Neural-network predictions.

ML-DFT (r2SCAN) gives Gd(SO4)F (P21/c) an enthalpy of formation of -2.72 eV per atom.